Estimates, from a fitted model

# ML-estimated refractive index n; ML-estimated average atomic volume [Å³]
S4 Se1 Zn1 = 2.37, 23.5
Br2 Cu1 H4 O2 = 1.82, 13.76
Br4 F8 N2 Pd1 (P4/mmm, #123) = 1.75, 19.39
Na1 O13 P1 Pb3 Se4 = 1.99, 15.42
Cd2PHO5 (P-1) = 1.76, 11.74
Fe3 Li1 S5 = 3.39, 18.40
B3 Be2 Cs1 O7 = 1.58, 11.97
Sc0.19Zr0.81F3.3 = 1.19, 14.81
K4.7Na0.3AlO4 = 1.62, 18.29
Co1 O4 Sb1 = 2.30, 10.45
Hg1 O3 Si1 (P2/c, #13) = 1.90, 13.44
Br1 Ca6 Fe2 Hf1 N7 = 2.47, 16.18
MgSi2Pb2W2O11 = 2.13, 12.94
B1 C2 K1 Se2 (R-3, #148) = 2.02, 22.4
Bi2Te2O9 = 2.21, 13.16
Ca3La2Sm2Sn3S15 = 2.69, 22.8
HSTb = 2.73, 15.53
Al0.95B0.05F3 = 1.38, 10.88
Br2 H8 Mn2 O12 S3 = 1.61, 12.13
Bi1 Hf1 O6 Ta1 = 2.32, 13.30
CsAsH3BrO3 (P63) = 1.63, 17.66
AlCuRhO4 = 2.54, 9.98
B1 Cs1 Ge2 O6 = 1.70, 14.14
Si2PBr5 (P21/c) = 1.95, 31.3